Surrogate-model predictions for real and hypothetical materials

Q: What does ML-r2SCAN+rVV10 with HSE06 band edges give for Pbcn FeAl3Si2(110) on Fm-3m CdO(100) (remark: this method failed a lab check)?
A: The n-type Schottky barrier is -1.07 eV.

Q: What does ML-r²SCAN give for the yttrium tungsten nitride YWN₃ in R3c?
A: The E_form is -1.16 eV/atom.

Q: What does ML-r²SCAN give for melt-quenched amorphous TiO₂-Y₂O₃-Ta₂O₅ (molar ratio 61.1:29.9:9) (remark: a learned potential made the glass)?
A: The estimated band gap including tail states is 3.30 eV.

Q: What does ML-r²SCAN give for largely disordered HfY on amorphous HfO2 with 4.5 O/nm² between them (remark: a learned potential made the glass)?
A: The W_sep (unrelaxed) is 3.97 J m⁻².

Q: What does ML-r²SCAN give for the amorphous SiO₂/HfO₂ interface with 3.6×10¹⁴ tantalum atoms per cm² added as an oxide layer (remark: a learned potential made the glass; this method failed a lab check; the HfO2 is largely crystalline)?
A: The gate threshold voltage shift is -0.220 V.

Q: What does ML-r²SCAN give for hafnium(IV) carbide (HfC) in Fm-3m?
A: The αV/3 at 300 K is 5.4 ppm/K.

Task: estimate the ML-HSE result for SrV₃NSi₄ in P2/m.
Answer: E_form -0.59 eV/atom

Task: estimate the ML-r²SCAN result for amorphous Si49Sr37Al14 oxide (remark: a learned potential made the glass).
Answer: energy of formation per atom -3.14 eV/atom

Task: estimate the ML-r2SCAN+rVV10 result for I4/mcm Ir₃Si (001) deposited on Pnnm FeAs₂ (010) (remark: this method failed a lab check).
Answer: work of interfacial separation 3.27 J m⁻²

Q: What does ML-r2SCAN+rVV10 give for Al and Ga on each other's sites in Ga2AlSb3 in I-4m2 (charge: 0)?
A: The E_f (close antisite pair) is 0.01 eV.

Q: What does ML-r2SCAN+rVV10 give for amorphous Si51Al31Sr18 oxide (remark: a learned potential made the glass)?
A: The Young modulus is 73 GPa.

Task: estimate the ML-r2SCAN+rVV10 with HSE06 band edges result for chromium replacing antimony (CrSb) in InSb₂Se₄Cl in C2/m (at the chemical potential limit most favorable to the defect) (remark: further charges may be stable).
Answer: formation energy ΔEf with the Fermi level at the center of the bandgap 0.87 eV

Task: estimate the ML-r2SCAN+rVV10 result for La₃SbS₆ in P2₁ (remark: without LO-TO splitting).
Answer: highest optical phonon frequency at Γ 330 cm^-1

Task: estimate the ML-r2SCAN+rVV10 with HSE06 band edges result for the AgMg (110)–β-gallia-type Al₂O₃ (100) interface.
Answer: n-type Schottky barrier 1.91 eV

Task: estimate the ML-r2SCAN+D3 result for melt-quenched amorphous Se₄₇P₂₄Sb₁₅Te₈Ge₆ (remark: a learned potential made the glass).
Answer: estimated band gap excluding tail states 1.47 eV

Q: What does ML-HSE give for Sr(ClO4)2 in Pa-3?
A: The estimated band gap is 7.81 eV.

Task: estimate the ML-r2SCANh result for InBi7Ga16O36 in Pm.
Answer: E_form -1.83 eV/atom

Q: What does ML-r²SCAN give for RbLiZrF6 in P1 (remark: without LO-TO splitting)?
A: The highest optical phonon frequency at Γ is 609 cm^-1.

Task: estimate the ML-r²SCAN result for melt-quenched amorphous Ga₀.₅₈In₀.₄₂O₁.₅ (remark: a learned potential made the glass).
Answer: static dielectric constant 13.5

Q: What does ML-HSE give for the (110) surface of In(SiN₂)F in Cmcm (from the bulk band edges)?
A: The ionization potential (IP) is 6.67 eV.

Q: What does ML-r²SCAN give for a film of Au₃Mn on a-Al₂O₃, interfacial oxygen 4.5 nm⁻² (remark: a learned potential made the glass)?
A: The W_sep (unrelaxed) is 2.33 J m⁻².

Q: What does ML-RPBE give for the (1-10) surface of thulium thorium gallium germanide Tm₂ThGaGe₃ in P-1?
A: The ΔE_Cl (RPBE) is -2.08 eV.

Q: What does ML-HSE give for B on Pb's site in Pb4(BO3)2(SO4) in P21/c (remark: further charges may be stable)?
A: The (+1/0) defect level above the top of the valence band is 3.19 eV.

Q: What does ML-r2SCAN+U give for a single Zn ↔ Ta site swap in trirutile zinc tantalate (charge: 0)?
A: The E_f (close antisite pair) is 0.78 eV.